Calculated results with some random noise added

rutile (TiO2), defect pair of an oxygen monovacancy and a magnesium dopant on a titanium site by approximate HSE06 (remark: sensitive to the host's soft mode) -> association energy (positive if bound) for Mg_Ti²⁻ + V_O²⁺ ⇌ (Mg_Ti–V_O)⁰ 0.15 eV
hafnium oxide HfO2 (space group No. 29), defect pair of an yttrium dopant on a hafnium site and a tantalum dopant on a hafnium site by approximate HSE06 (remark: some electrons of Ta_Hf–Y_Hf(-4) may be the host's own; some electrons of Ta_Hf–Y_Hf(-5) may be the host's own; Ta_Hf–Y_Hf(-5) may not be converged) -> E(4-/5-) - E_VBM 6 eV
corundum (Al2O3), oxygen divacancy by approximate HSE06 -> E(4+/2+) - E_VBM 2.74 eV
wurtzite GaN (space group P63mc), Al on Ga's site next to Al on Ga's site by approximate HSE06 -> association energy (positive if bound) for Al_Ga⁰ + Al_Ga⁰ ⇌ (Al_Ga–Al_Ga)⁰ -0.07 eV
diamond cubic Si (space group Fd-3m), Ga on Si's site next to Ga on Si's site by approximate HSE06 -> acceptor ionization energy (0/-) 0.74 eV
α-quartz SiO2 (space group No. 154), defect pair of the hydrogen interstitial and a magnesium dopant on a silicon site by approximate HSE06 (remark: the host may rearrange around Mg_Si–H_i(+1); the host may rearrange around Mg_Si(0)) -> association energy (positive if bound) for Mg_Si⁰ + H_i⁺ ⇌ (Mg_Si–H_i)⁺ 1.94 eV
4H-SiC (space group P63mc), F on C's site next to interstitial F by approximate HSE06 (remark: at or just beyond a band edge in HSE06) -> acceptor ionization energy (0/-) 3.31 eV
gallium oxide Ga2O3 (space group No. 12), titanium diffusing interstitially, β-phase, charge state +4 by approximate r2SCAN -> migration energy barrier along the [0 0 1] direction 0.39 eV
gallium arsenide GaAs, defect pair of a gallium monovacancy and a silicon dopant on an arsenic site by approximate HSE06 (remark: Si_As–v_Ga can rearrange into a lower defect; v_Ga can rearrange into a lower defect) -> association energy (positive if bound) for Si_As⁻ + V_Ga²⁻ ⇌ (Si_As–V_Ga)³⁻ -0.23 eV
Y3Al5O12 (space group Ia-3d), Mg migration by the interstitial mechanism, garnet, charge +2 by approximate HSE06 -> migration barrier for 3D percolation 0.68 eV
hafnium zirconium oxide HfZrO4 (space group No. 7), manganese diffusing interstitially, ordered ferroelectric, charge state 0, unpaired electrons: 1 by approximate HSE06 (remark: If the spin changes on the way, to 3 unpaired electrons, the barrier in r2SCAN could be as low as 1.76 eV; If the spin changes on the way, to 3 unpaired electrons, the barrier in HSE06 could be as low as 1.50 eV) -> migration energy barrier along the [1 0 0] direction 2.06 eV
rutile GeO2, defect pair of a gallium dopant on a germanium site and a gallium dopant on a germanium site by approximate HSE06 -> acceptor ionization energy (0/-) 0.59 eV
β-Si3N4 (space group P63/m), C on Si's site next to a vacancy of Si by approximate HSE06 (remark: the host may rearrange around C_Si–v_Si(-2); C_Si–v_Si(-4) may not be converged; C_Si–v_Si can rearrange into a lower defect) -> E(2-/4-) - E_VBM 3.59 eV
aluminum nitride AlN, defect pair of an aluminum monovacancy and a carbon dopant on a nitrogen site by approximate HSE06 (remark: C_N–v_Al(-4) may not be converged; C_N–v_Al can rearrange into a lower defect) -> E(3-/4-) - E_VBM 4.62 eV
monoclinic ZrO2 (space group P21/c), Ti on Zr's site next to Y on Zr's site by approximate HSE06 -> E_CBM - E(-/2-) 0.95 eV
zincblende BN, defect pair of a boron monovacancy and a silicon dopant on a boron site by approximate HSE06 -> E(+/0) - E_VBM 0.81 eV